# Neural-network predictions for real and hypothetical materials (not first-principles results)

According to ML-DFT-r2SCAN, a WGe₂/AlGaAs₂(001) Schottky contact has a γ_int of 1.37 J m⁻².

According to ML-DFT-r2SCAN, a neutral Hf vacancy in LuHf2O5I (space group P21/c) (Hf-rich) has a formation energy E_f of 12.87 eV.

At the ML model of the study of a defect (r2SCAN+rVV10, against HSE06's band edges) level, Br in an interstitial position in NbNaSe₂ (space group P6₃/mmc, no. 194) (remark: further charges may be stable) shows a defect formation energy at mid-gap under the most favorable growth conditions of 4.19 eV.

According to ML-DFT-r2SCAN, Al₅In₂Sr (space group Immm, no. 71) has a G of 21.5 GPa.

At the ML-DFT-r2SCAN level, the (011) surface of NaCuSn2 (space group Cmcm) shows a workfunction of 3.52 eV.

According to ML-DFT-HSE06, Mg-site Li in magnesium carbonate (MgCO₃) (space group R-3c, no. 167) (remark: further charges may be stable) has an acceptor ionization energy (-/0) of 0.84 eV.

According to ML-HSE06 with spin–orbit coupling, InGaAs (In fraction 0.5625)/InGaP (In fraction 0.9375), strained to In₀.₁₈₇₅Al₀.₈₁₂₅As (001) (remark: this method failed a lab check) has a valence band offset Ev(In₀.₅₆₂₅Ga₀.₄₃₇₅As) − Ev(In₀.₉₃₇₅Ga₀.₀₆₂₅P) of 0.50 eV.

According to ML-r2SCAN+rVV10, the bismuth–calcium anti-site defect pair in Bi₂Ca (space group Cmcm, no. 63) (charge: 0) has a close anti-site pair energy of 1.88 eV.

According to ML-DFT-r2SCAN, GdCS(11-1) surface (space group C2/m, no. 12) has an ionisation energy of 6.00 eV.

According to ML-DFT-HSE06, As₄N₃Cl₁₁ (space group R3, no. 146) has an estimated band gap Eg of 3.80 eV.

At the ML-r2SCAN+rVV10 level, PdSr₅Se₄ (space group I4/mmm, no. 139) shows an estimated band gap Eg of 0.62 eV.

According to ML-DFT-r2SCAN, HfSiO₄ with a crystalline W₃Al metal gate (remark: a learned potential made the glass) has an ideal work of separation with unrelaxed surfaces of 1.84 J m⁻².

At the ML-r2SCAN with hybrid band edges level, amorphous Nb0.6Tb0.4O2.1 on GaN (remark: a learned potential made the glass; this method failed a lab check; 4f levels left out) shows an electron barrier height of 1.06 eV.

At the ML-RPBE level, the (010) surface of Ba3Rh2In2 (space group Cmcm) shows a ΔE_H (RPBE) of -0.45 eV.

According to ML-DFT-r2SCAN, OsFe₈ (space group I4/mmm, no. 139) has an E_form of 0.03 eV atom⁻¹.

According to ML-DFT-HSE06, SbNbO₅ (space group P2₁2₁2₁, no. 19) has a static dielectric constant ε0 of 15.2.

According to ML-DFT-r2SCAN, HfSiO₄ with a LuAu metal gate (remark: a learned potential made the glass) has an ideal work of separation with unrelaxed surfaces of 2.15 J m⁻².

At the ML-DFT-r2SCAN level, V₂CeNa₃Se₆ (space group R3m, no. 160) shows an E_form of -1.38 eV atom⁻¹.

According to ML-DFT-r2SCAN, Na2MoV2O4F6·2H2O (space group P21/c) has a CBM effective mass of 17.3 mₑ.

According to ML-DFT-r2SCAN, Ga₄Li₁₅Na₅Te₁₆ (space group P2₁/m, no. 11) has a bulk elastic modulus of 23.0 GPa.

At the ML-DFT-r2SCAN level, AuSn on Si(111) shows a γ_int of 0.60 J m⁻².

At the ML-HSE06 with spin–orbit coupling level, InGaAs (In fraction 0.5625)/Zn₀.₈₇₅Mg₀.₁₂₅S₀.₆₈₇₅Te₀.₃₁₂₅, strained to InP (001) (remark: this method failed a lab check) shows a valence band offset Ev(In₀.₅₆₂₅Ga₀.₄₃₇₅As) − Ev(Zn₀.₈₇₅Mg₀.₁₂₅S₀.₆₈₇₅Te₀.₃₁₂₅) of 0.48 eV.

According to ML-DFT-HSE06, Sb₂Te₂Se (space group Pnma, no. 62) has an estimated band gap Eg of 0.45 eV.

At the ML-DFT-r2SCAN level, melt-quenched amorphous Mg₀.₅₁Si₀.₄₂Al₀.₀₇O₁.₄₆ (remark: a learned potential made the glass) shows a static relative permittivity εr of 7.40.

At the ML-r2SCAN+rVV10 level, BeMnCaP₂ (space group P2₁/c, no. 14) shows an average LTC at room temperature excluding isotope scattering, from r2SCAN Boltzmann transport calculations of 7.8 W m-1 K-1.

At the ML-DFT-HSE06 level, BeSi₂C₂ (space group R3m, no. 160) shows an estimated band gap Eg of 0.91 eV.

According to ML-r2SCAN+rVV10, the Sn(100)–1L PbI₂ interface has a work of separation without relaxation of 0.25 J m⁻².

According to ML-DFT-HSE06, Ce4Ti3TeO13 (space group Cc) has an estimated band gap Eg of 1.70 eV.

According to ML-DFT-r2SCAN, a single strontium impurity atom in elemental gallium (Ga) (space group I4/mmm, no. 139) has a ΔH_sol (elemental solute reference) of -0.08 eV.

At the ML-DFT-r2SCAN level, TaTe₃As₆S₂ (space group Pmmm, no. 47) (remark: without LO-TO splitting) shows a highest Γ-point phonon frequency of 309 cm^-1.

According to ML-DFT-r2SCAN, Mn₃TiN₆ (space group P6₃/mcm, no. 193) has a G of 118 GPa.

At the ML-DFT-HSE06 level, Co₂Ge₃O₈ (space group P4₂/m, no. 84) shows an electronic part of the relative permittivity (εel) of 3.69.